Crystal	Space group	Functional	Formation energy [eV per atom]
Sc2Nb24Cu6Pd	I-43m	ML-r2SCAN meta-GGA	0.02